Machine-learning estimates, not calculations

Q: What does ML-predicted r2SCAN+rVV10 give for P63/mmc AuSn(10-10) on Pnma NiGe(011)?
A: The work per unit area to separate the interface into two free surfaces is 1.85 J m⁻².

Q: What does ML-predicted r2SCAN+rVV10 give for Pa-3 RuTe2(100) on I41/a CaWO4(101)?
A: The work per unit area to separate the interface into two free surfaces is 0.34 J m⁻².

Q: What does ML-predicted r2SCAN+rVV10 give for a TiC (100) [Fm3̄m]/Nb₅Se₄ (110) [I4/m] junction?
A: The work per unit area to separate the interface into two free surfaces is 1.24 J m⁻².

Task: estimate the ML-predicted r2SCAN+rVV10 result for a Cu₂S (102) [P4₃2₁2]/Ge (111) [Fd3̄m] junction.
Answer: work per unit area to separate the interface into two free surfaces 1.35 J m⁻²

Q: What does ML-predicted r2SCAN+rVV10 give for a Rb₂SnCl₆ (111) [Fm3̄m]/Sr₂PdO₃ (001) [Immm] junction?
A: The work per unit area to separate the interface into two free surfaces is 0.42 J m⁻².

Q: What does ML-predicted r2SCAN+rVV10 give for Fd-3m C(110) on F-43m TbNiSb(110)?
A: The work per unit area to separate the interface into two free surfaces is 3.11 J m⁻².

Task: estimate the ML-predicted r2SCAN+rVV10 result for a MoO₂ (010) [P2₁/c]/CaGe₂O₅ (010) [P1̄] junction (remark: this method failed a lab check: work of separation).
Answer: work per unit area to separate the interface into two free surfaces 1.27 J m⁻²

Q: What does ML-predicted r2SCAN+rVV10 give for a Bi₂O₂Se (112) [I4/mmm]/Ge (110) [Fd3̄m] junction?
A: The work per unit area to separate the interface into two free surfaces is 0.92 J m⁻².

Task: estimate the ML-predicted r2SCAN+rVV10 result for a HfGeTe₄ (010) [Cmc2₁]/Ag₂SO₄ (011) [Fddd] junction.
Answer: work per unit area to separate the interface into two free surfaces 0.39 J m⁻²

Task: estimate the ML-predicted r2SCAN+rVV10 result for a Na₃OCl (110) [Pm3̄m]/BaZnOS (110) [Cmcm] junction.
Answer: work per unit area to separate the interface into two free surfaces 1.18 J m⁻²

Q: What does ML-predicted r2SCAN+rVV10 give for Mg (0001) deposited on SrO-terminated SrTiO₃ (001) (cubic perovskite type) (remark: this method failed a lab check: a work of adhesion's change between two substrates)?
A: The reversible work per unit area to separate the interface into two free surfaces is 0.68 J m⁻².

Q: What does ML-predicted r2SCAN+rVV10 give for a PdP₂O₆ (010) [Pmna]/AuBr (001) [P4₂/ncm] junction?
A: The work per unit area to separate the interface into two free surfaces is 0.21 J m⁻².